Estimated by a model fitted to DFT

ML-predicted r2SCAN+rVV10 predicts that HfRu(100) [Pm-3m] on ScSi(111) [Cmcm] has a work of separation per unit area of 4.2 J/m2.
ML-predicted r2SCAN+rVV10 predicts that PdCu3(100) [Pm-3m] on RuSe2(100) [Pa-3] (remark: this method failed a lab check: work of separation) has a work of separation per unit area of 2 J/m2.
ML-predicted r2SCAN+rVV10 gives Pnma HfSi(110) on Pm-3m NdCd(100) a work of separation per unit area of 2.6 J/m2.
ML-predicted r2SCAN+rVV10 gives SrHCl(001) [P4/nmm] on TiPtGe(110) [F-43m] a work of separation per unit area of 0.7 J/m2.
ML-predicted r2SCAN+rVV10 gives Ir(110) [Fm-3m] on LuRh2(100) [Fd-3m] a work of separation per unit area of 5 J/m2.
ML-predicted r2SCAN+rVV10 predicts that ZrGe(001) [Pnma] on Pd7Se4(010) [P21212] has a work of separation per unit area of 2.7 J/m2.
ML-predicted r2SCAN+rVV10 gives P6/mmm YSi2(10-10) on P4/nmm AgLaOS(001) (remark: this method failed a lab check: work of separation) a work of separation per unit area of 1.8 J/m2.
ML-predicted r2SCAN+rVV10 predicts that Pt2Si(100) [I4/mmm] on BaTe3(101) [P-421m] (remark: this method failed a lab check: work of separation) has a work of separation per unit area of 1.2 J/m2.
ML-predicted r2SCAN+rVV10 predicts that Pt6Si5(001) [P21/m] on KYS2(0001) [R-3m] (remark: this method failed a lab check: work of separation) has a work of separation per unit area of 0.4 J/m2.
ML-predicted r2SCAN+rVV10 gives RbLuO2(0001) [R-3m] on InP(110) [F-43m] a work of separation per unit area of 0.4 J/m2.
ML-predicted r2SCAN+rVV10 gives RuO2(100) [P42/mnm] on Ca4P2O(001) [I4/mmm] (remark: this method failed a lab check: work of separation) a work of separation per unit area of 1.7 J/m2.
ML-predicted r2SCAN+rVV10 gives GaAs(111)A [F-43m] on SrIn2P2(0001) [P63/mmc] a work of separation per unit area of 1.5 J/m2.
ML-predicted r2SCAN+rVV10 gives P42/mnm IrO2(110) on P4/mmm FePd(101) a work of separation per unit area of 2.9 J/m2.
ML-predicted r2SCAN+rVV10 gives Al(001) deposited on bismite-structured Bi2O3(−101) (remark: this method failed a lab check: a work of adhesion's change between two substrates) an interface separation energy of 1.1 J/m2.
ML-predicted r2SCAN+rVV10 predicts that ZrGe(010) [Pnma] on InTe(100) [Fm-3m] has a work of separation per unit area of 1.4 J/m2.
ML-predicted r2SCAN+rVV10 gives Nb2AlC(0001) [P63/mmc] on NbIr3(110) [Pm-3m] a work of separation per unit area of 6.3 J/m2.